Ti<sub>3</sub>Pt<sub>5</sub> deposited on O-terminated diamond (100) was studied in ML-DFT (r2SCAN), where its interfacial energy equals -3.25 J m⁻².
ScIn<sub>3</sub> deposited on Ga<sub>2</sub>AsSb (001) was studied in ML-DFT (r2SCAN), where its interfacial energy equals 0.27 J m⁻².
Nb<sub>3</sub>Ga<sub>2</sub> deposited on N-terminated diamond (110) was studied in ML-DFT (r2SCAN), where its interfacial energy equals 5.07 J m⁻².
Within ML-DFT (r2SCAN), YSi deposited on CdSe (0001) is found to have an interfacial energy of -1.43 J m⁻².
Within ML-DFT (r2SCAN), Ni<sub>5</sub>Ga<sub>3</sub> deposited on Ga<sub>2</sub>AsP (110) is found to have an interfacial energy of 0.99 J m⁻².
Within ML-DFT (r2SCAN), Eu deposited on diamond (111) is found to have an interfacial energy of 2.70 J m⁻².
Within ML-DFT (r2SCAN), HfN deposited on BeTe (001) is found to have an interfacial energy of 0.65 J m⁻².
Within ML-DFT (r2SCAN), TiAl deposited on ZnTe (110) is found to have an interfacial energy of 0.75 J m⁻².
Ru<sub>2</sub>Si deposited on ZnS (110) was studied in ML-DFT (r2SCAN), where its interfacial energy equals 1.39 J m⁻².
Within ML-DFT (r2SCAN), V<sub>3</sub>Rh deposited on Si (111) is found to have an interfacial energy of 0.04 J m⁻².
Within ML-DFT (r2SCAN), RuO<sub>2</sub> deposited on InGaP<sub>2</sub> (001) is found to have an interfacial energy of -2.03 J m⁻².
Within ML-DFT (r2SCAN), Ca<sub>5</sub>Ag<sub>3</sub> deposited on Ge (111) is found to have an interfacial energy of -0.61 J m⁻².
PdAs<sub>2</sub> deposited on Si (111) was studied in ML-DFT (r2SCAN), where its interfacial energy equals 0.62 J m⁻².
VH<sub>2</sub> deposited on Si (100) was studied in ML-DFT (r2SCAN), where its interfacial energy equals 1.26 J m⁻².
Within ML-DFT (r2SCAN), TiPt<sub>3</sub> deposited on InGaAs<sub>2</sub> (001) is found to have an interfacial energy of 0.87 J m⁻².
Pd<sub>2</sub>As deposited on GaN (000-1) was studied in ML-DFT (r2SCAN), where its interfacial energy equals 1.46 J m⁻².